Task: estimate the ML-r2SCAN result for In2AsP(110) covered by NbSi2.
Answer: specific interfacial energy 1.44 J m-2

Task: estimate the ML-r2SCAN result for ZnTe(001) covered by NbN.
Answer: specific interfacial energy 0.31 J m-2

Task: estimate the ML-r2SCAN result for GaP(100) covered by ScB12.
Answer: specific interfacial energy 1.37 J m-2

Q: What does ML-r2SCAN give for GaP(100) covered by SrSi?
A: The specific interfacial energy is -0.34 J m-2.

Task: estimate the ML-r2SCAN result for InGaAs2(001) covered by NiBi2.
Answer: specific interfacial energy 0.49 J m-2

Task: estimate the ML-r2SCAN result for CdTe(001) covered by Ti3SiC2.
Answer: specific interfacial energy -0.87 J m-2

Q: What does ML-r2SCAN give for LaZn4 on BeTe(001)?
A: The specific interfacial energy is -0.38 J m-2.

Q: What does ML-r2SCAN give for Zr2Ag on AlGaN2(10-10)?
A: The specific interfacial energy is -0.84 J m-2.